# Output of a DFT surrogate for known or invented materials (not simulated directly)

When amorphous (La<sub>2</sub>O<sub>3</sub>)<sub>0.248</sub>(Sc<sub>2</sub>O<sub>3</sub>)<sub>0.24</sub>(SiO<sub>2</sub>)<sub>0.347</sub>(Ta<sub>2</sub>O<sub>5</sub>)<sub>0.165</sub> is calculated with ML-r²SCAN (remark: a learned potential made the glass), the per-atom formation energy is -3.40 eV atom⁻¹.

When amorphous Si<sub>0.94</sub>Zn<sub>0.06</sub>O<sub>1.387</sub>N<sub>0.369</sub> is calculated with ML-r²SCAN (remark: a learned potential made the glass), the per-atom formation energy is -2.41 eV atom⁻¹.

When amorphous Si<sub>16</sub>As<sub>37</sub>Se<sub>22</sub>S<sub>25</sub> is calculated with ML-r2SCAN+D3 (remark: a learned potential made the glass), the per-atom formation energy is -0.22 eV atom⁻¹.

When amorphous (SiO<sub>2</sub>)<sub>0.7</sub>(TiO<sub>2</sub>)<sub>0.3</sub> is calculated with ML-r²SCAN (remark: a learned potential made the glass), the per-atom formation energy is -2.94 eV atom⁻¹.